Estimated by a model fitted to DFT

Fe2B(101) on a SrTl(100) substrate by ML-r2SCAN+rVV10 -> W_sep 2.3 J m-2
In(110) on an OsAl2(110) substrate by ML-r2SCAN+rVV10 (remark: this method failed a lab check: work of separation) -> W_sep 2.1 J m-2
CuSe2(010) on a Cr3C2(001) substrate by ML-r2SCAN+rVV10 -> W_sep 2.9 J m-2
WC(10-11) on a CrB(111) substrate by ML-r2SCAN+rVV10 -> W_sep 4.3 J m-2
CuAl(11-2) on a SrCuAs(10-10) substrate by ML-r2SCAN+rVV10 (remark: this method failed a lab check: work of separation) -> W_sep 1.7 J m-2
Rb2S(110) on a Bi2SiO5(100) substrate by ML-r2SCAN+rVV10 -> W_sep 0.9 J m-2
Fd-3m HfMo2(110) on Pmmn Cu3Al(100) by ML-r2SCAN+rVV10 -> W_sep 3.8 J m-2
NiAl(110) on a ZrRh3(110) substrate by ML-r2SCAN+rVV10 -> W_sep 4.4 J m-2
YZn(100) on a NaScO2(0001) substrate by ML-r2SCAN+rVV10 (remark: this method failed a lab check: work of separation) -> W_sep 0.6 J m-2
Fm-3m TiC(100) on P63/mmc SrAgP(10-12) by ML-r2SCAN+rVV10 (remark: this method failed a lab check: work of separation) -> W_sep 1.4 J m-2
RuB2(110) on a Cr3C2(001) substrate by ML-r2SCAN+rVV10 -> W_sep 4.7 J m-2
HgPo(100) on a Ru(0001) substrate by ML-r2SCAN+rVV10 -> W_sep 2.5 J m-2
Ta5Si3(101) on a rhombohedral Ga2O3(01-12) substrate by ML-r2SCAN+rVV10 (remark: this method failed a lab check: work of separation) -> W_sep 2.7 J m-2
SrS(100) on an Ag2SeO4(001) substrate by ML-r2SCAN+rVV10 -> W_sep 0.9 J m-2
P63/mmc PtSn(10-10) on I4/mcm W2B(211) by ML-r2SCAN+rVV10 -> W_sep 2.7 J m-2
CrB4(100) on a Pd3Sn(100) substrate by ML-r2SCAN+rVV10 -> W_sep 4.2 J m-2
ZnCl2(100) on a KMgF3(100) substrate by ML-r2SCAN+rVV10 -> W_sep 0.5 J m-2
Sr(10-11) on a TaB(001) substrate by ML-r2SCAN+rVV10 -> W_sep 1.9 J m-2
Cu2SnTe3(010) on an InSe(0001) (P-6m2) substrate by ML-r2SCAN+rVV10 (remark: this method failed a lab check: work of separation) -> W_sep 0.2 J m-2
PrH2(111) on a Ti2O(01-11) substrate by ML-r2SCAN+rVV10 -> W_sep 1.7 J m-2
TiW(111) [bcc (111)] on an AlP(110) substrate by ML-r2SCAN+rVV10 (remark: this method failed a lab check: work of separation) -> W_sep 3.1 J m-2
P63/mmc Dy(0001) on F-43m YNiSb(110) by ML-r2SCAN+rVV10 (remark: this method failed a lab check: work of separation) -> W_sep 2.3 J m-2
CdBr2(0001) [4H polytype] on a NaHF2(01-12) substrate by ML-r2SCAN+rVV10 -> W_sep 0.2 J m-2
KCuO2(010) on a Rb2O(111) substrate by ML-r2SCAN+rVV10 -> W_sep 0.6 J m-2
CoSi2(110) on an AlP(100) substrate by ML-r2SCAN+rVV10 (remark: this method failed a lab check: work of separation) -> W_sep 2.2 J m-2
TbTe(100) on a VN(100) substrate by ML-r2SCAN+rVV10 -> W_sep 1.1 J m-2
Y(0001)/N-terminated TaN(10−12) (tungsten carbide type) by ML-r2SCAN+rVV10 (remark: this method has passed no lab check, and failed one on pairs that react) -> W_sep 3.9 J m-2
PrB6(111) on a Na(110) substrate by ML-r2SCAN+rVV10 -> W_sep 0.9 J m-2
Te(10-10) on a Cu2CdSnTe4(101) substrate by ML-r2SCAN+rVV10 -> W_sep 0.4 J m-2
P63/mmc SrIn2P2(0001) on R-3m Al4C3(0001) by ML-r2SCAN+rVV10 -> W_sep 0.8 J m-2
CaSe(100) on a NaCl(100) substrate by ML-r2SCAN+rVV10 -> W_sep 0.2 J m-2
TaNi3(010) on a NbGe2(0001) substrate by ML-r2SCAN+rVV10 -> W_sep 4.2 J m-2